Q: What does ML-r2SCAN+SOC give for NaAlS2 in I4/mcm?
A: The conduction-band spin splitting is 0.0 meV.

Task: estimate the ML-r2SCAN+SOC result for CaMg<sub>7</sub>Zn<sub>8</sub>Si<sub>16</sub>As<sub>32</sub> in I-4, tetragonal.
Answer: conduction-band spin splitting 0.1 meV

Task: estimate the ML-r2SCAN+SOC result for C<sub>11</sub>H<sub>15</sub>N<sub>5</sub>Ga in P-1, triclinic.
Answer: conduction-band spin splitting 0.0 meV

Task: estimate the ML-r2SCAN+SOC result for Tl<sub>2</sub>SBr<sub>2</sub>I<sub>4</sub> in I4/m, tetragonal.
Answer: conduction-band spin splitting 0.0 meV

Task: estimate the ML-r2SCAN+SOC result for Ag<sub>2</sub>MgSnTe<sub>4</sub> in I-42m, tetragonal.
Answer: conduction-band spin splitting 0.3 meV

Q: What does ML-r2SCAN+SOC give for La2MoN4 in Pnma?
A: The conduction-band spin splitting is 0.0 meV.

Q: What does ML-r2SCAN+SOC give for InZn₂PSe₂ in P3m1, no. 156?
A: The conduction-band spin splitting is 0.0 meV.

Task: estimate the ML-r2SCAN+SOC result for CaB2O3(OH)2 in Cc.
Answer: conduction-band spin splitting 0.0 meV

Task: estimate the ML-r2SCAN+SOC result for O<sub>4</sub>H<sub>11</sub>Br<sub>2</sub>N in Pnma, orthorhombic.
Answer: conduction-band spin splitting 0.0 meV

Task: estimate the ML-r2SCAN+SOC result for C<sub>14</sub>H<sub>17</sub>Cl<sub>3</sub>O<sub>4</sub>S in P-1, triclinic.
Answer: conduction-band spin splitting 0.0 meV

Task: estimate the ML-r2SCAN+SOC result for SrLa<sub>3</sub>SbSe<sub>4</sub> in Pnma, orthorhombic.
Answer: conduction-band spin splitting 0.0 meV

Q: What does ML-r2SCAN+SOC give for In<sub>3</sub>Ag<sub>3</sub>Ge<sub>4</sub>Se<sub>6</sub>S<sub>4</sub> in I2<sub>1</sub>2<sub>1</sub>2<sub>1</sub>, orthorhombic?
A: The conduction-band spin splitting is 0.0 meV.

Task: estimate the ML-r2SCAN+SOC result for K<sub>2</sub>GdNpO<sub>6</sub> in Fm-3m, cubic.
Answer: conduction-band spin splitting 0.0 meV

Task: estimate the ML-r2SCAN+SOC result for BaYAlS<sub>4</sub> in P2<sub>1</sub>/m, monoclinic.
Answer: conduction-band spin splitting 0.0 meV

Q: What does ML-r2SCAN+SOC give for Ca<sub>2</sub>AgPtSF<sub>7</sub> in P4/nmm, tetragonal?
A: The conduction-band spin splitting is 0.0 meV.

Task: estimate the ML-r2SCAN+SOC result for C<sub>12</sub>H<sub>12</sub>TlCl<sub>3</sub>P<sub>2</sub> in P-1, triclinic.
Answer: conduction-band spin splitting 0.0 meV